Surrogate-model predictions

Formula, System, Theory, Binding energy (positive if they attract) (between neutral defects) [eV]
wurtzite gallium nitride, fluorine interstitial paired with an iron interstitial, surrogate HSE06 hybrid DFT, 2.96